Surrogate-model predictions

ML-estimated r²SCAN+rVV10 predicts that a TiC(100) (Fm-3m)/Nb6C5(021) (C2/m) stack has a separation work of 2.21 J/m². ML-estimated r²SCAN+rVV10 gives a TaAs(103) (I41md)/LaMg3(110) (Fm-3m) stack a separation work of 2.18 J/m².